MoFeF<sub>6</sub> (space group R-3) by ML-r2SCAN+U → predicted bandgap 1.62 eV